Neural-network predictions (not calculations)

## ZnAl3 (space group Pm-3m), neutral Al vacancy, Al-rich
ML-r²SCAN results
defect formation energy: 0.39 eV

## Pt₄Ta (space group Immm), v_Pt×, Pt-rich
ML-r²SCAN results
defect formation energy: 1.24 eV

## InZnLa₄ (space group C2/m), v_In×, In-rich
ML-r²SCAN results
defect formation energy: 2.00 eV

## Sc₄Y₃LaO₁₂ (space group Pm), v_Sc×, Sc-rich
ML-r²SCAN results
defect formation energy: 13.74 eV

## Ge2AuN (space group Cmcm), neutral Au vacancy, Au-rich
ML-r²SCAN results
defect formation energy: 0.78 eV

## Pb2YUS6 (space group R3), neutral S vacancy, S-rich
ML-r²SCAN results
defect formation energy: 2.68 eV

## Ir₁₁Ge₆ (space group Amm2), v_Ir×, Ir-rich
ML-r²SCAN results
defect formation energy: -0.17 eV

## AlAc₂N (space group P6₃/mmc), v_N×, N-rich
ML-r2SCANh results
defect formation energy: 3.14 eV

## NbHfC₂ (space group R-3m), v_C×, C-rich
ML-r²SCAN results
defect formation energy: 0.62 eV

## Al₁₃RaO₁₈ (space group P1), v_Ra×, Ra-rich
ML-r2SCAN+U results
defect formation energy: 2.98 eV

## GaZr₄N₂ (space group Cmcm), v_N×, N-rich
ML-r²SCAN results
defect formation energy: 4.32 eV

## Be₂WTi (space group Fm-3m), v_Ti×, Ti-rich
ML-LDA results
defect formation energy: 2.05 eV

## CuAl₂O₁₀W₃ (space group Pmna), v_W×, W-rich
ML-r²SCAN results
defect formation energy: 2.93 eV

## BeAlMo (space group Pnma), v_Be×, Be-rich
ML-r²SCAN results
defect formation energy: 1.44 eV

## CrNb3S6 (space group P6322), neutral Nb vacancy, Nb-rich
ML-r²SCAN results
defect formation energy: 4.91 eV

## ScLaSr₂O₅ (space group P2₁/c), v_O×, O-rich
ML-r²SCAN results
defect formation energy: 6.70 eV

## GaCa₂AgSe₄ (space group I-42m), v_Se×, Se-rich
ML-r²SCAN results
defect formation energy: 2.74 eV

## NaRhCd3 (space group Cmmm), neutral Na vacancy, Na-rich
ML-r²SCAN results
defect formation energy: 1.07 eV

## nickel antimonate (NiSb₂O₆) (space group P4₂/mnm), v_Sb×, Sb-rich
ML-r2SCAN+U results
defect formation energy: 11.59 eV

## Bi₁₂NbMnTiLaO₂₆ (space group R3), v_O×, O-rich
ML-r2SCAN+U results
defect formation energy: 2.25 eV

## PbHfCa₂LiCsO₇ (space group Cm), v_O×, O-rich
ML-r²SCAN results
defect formation energy: 2.33 eV

## La3Ge6N11 (space group P4bm), neutral N vacancy, N-rich
ML-r²SCAN results
defect formation energy: 2.05 eV

## Mo₃Na₁₃PSe₁₈ (space group P2₁/m), v_Se×, Se-rich
ML-r2SCAN+rVV10 results
defect formation energy: 1.03 eV

## Mn2AuZn2P3 (space group P63/mmc), neutral P vacancy, P-rich
ML-r²SCAN results
defect formation energy: 1.40 eV

## Bi₂Pd₃As (space group Cmc2₁), v_Bi×, Bi-rich
ML-r²SCAN results
defect formation energy: 1.12 eV

## BNi₃ (space group P6₃/mmc), v_Ni×, Ni-rich
ML-r²SCAN results
defect formation energy: 1.37 eV

## ZnRuLa (space group P2₁/c), v_La×, La-rich
ML-r²SCAN results
defect formation energy: 3.37 eV

## Be₄Co₃Si₄Ni₃ (space group P6₃/mmc), v_Co×, Co-rich
ML-r²SCAN results
defect formation energy: 1.09 eV

## zinc tin phosphide (ZnSnP₂) (space group I-42d), v_P×, P-rich
ML-r2SCAN+rVV10 results
defect formation energy: 2.01 eV

## Al7Si4O16 (space group P21/c), neutral O vacancy, O-rich
ML-r²SCAN results
defect formation energy: 6.04 eV

## NbKTeO₆ (space group P312), v_Nb×, Nb-rich
ML-r²SCAN results
defect formation energy: 14.00 eV

## Ba3Ge2La6O16 (space group P-1), neutral Ba vacancy, Ba-rich
ML-r²SCAN results
defect formation energy: 8.39 eV